Machine-learning estimates, not calculations

According to ML-r²SCAN+rVV10, Fd-3m LuIr2(111) on Pa-3 PdSb2(111) has a work of separation of 2.92 J/m². At the ML-r²SCAN+rVV10 level, nickel diantimonide (110) [Pnnm] with a gold(111) [Fm-3m] overlayer shows a work of separation of 1.96 J/m². At the ML-r²SCAN+rVV10 level, copper(100) [Fm-3m] with a Pd2Ge(11-21) [P-62m] overlayer shows a work of separation of 3 J/m². According to ML-r²SCAN+rVV10, calcium zirconate (010) [Pnma] with a strontium zirconate (110) [Pm-3m] overlayer has a work of separation of 1.67 J/m². At the ML-r²SCAN+rVV10 level, xenon difluoride (101) [I4/mmm] with a CaGeN2(001) [I-42d] overlayer shows a work of separation of 1.33 J/m². At the ML-r²SCAN+rVV10 level, magnesium orthosilicate (010) [Pnma] with a HfRu(110) [Pm-3m] overlayer (remark: this method failed a lab check: work of separation) shows a work of separation of 1.97 J/m². According to ML-r²SCAN+rVV10, barium zinc oxysulfide (001) [Cmcm] with a nickel monosilicide (111) [Pnma] overlayer (remark: this method failed a lab check: work of separation) has a work of separation of 0.94 J/m². At the ML-r²SCAN+rVV10 level, F-43m CdSe(110) on I4/mmm Bi2O2Se(103) shows a work of separation of 0.62 J/m². According to ML-r²SCAN+rVV10, NbAu2(10-10) [P6/mmm] with a palladium monosilicide (011) [Pnma] overlayer has a work of separation of 3.48 J/m². At the ML-r²SCAN+rVV10 level, zinc sulfide (10-10) [P63mc] with a nickel antimonide (10-11) [P63/mmc] overlayer (remark: this method failed a lab check: work of separation) shows a work of separation of 1.36 J/m². According to ML-r²SCAN+rVV10, tribarium silicate (110) [I4/mcm] with a copper monotelluride (001) [Pmmn] overlayer (remark: this method failed a lab check: work of separation) has a work of separation of 0.36 J/m². At the ML-r²SCAN+rVV10 level, germanium(100) [Fd-3m] with a TlErS2(0001) [R-3m] overlayer shows a work of separation of 0.42 J/m². According to ML-r²SCAN+rVV10, Cmcm ScGe(111) on P-3m1 HfS2(0001) (remark: this method failed a lab check: work of separation) has a work of separation of 0.63 J/m². According to ML-r²SCAN+rVV10, titanium trialuminide (101) [I4/mmm] with a Sc5Ge3(10-10) [P63/mcm] overlayer has a work of separation of 2.66 J/m². According to ML-r²SCAN+rVV10, NiAl(110) on YVO4(100) (zircon structure) (remark: this method failed a lab check: a work of adhesion's change between two substrates) has a work of separation of 0.75 J/m². At the ML-r²SCAN+rVV10 level, RbErO2(0001) [R-3m] with a scandium oxysulfide (0001) [P63/mmc] overlayer shows a work of separation of 0.3 J/m².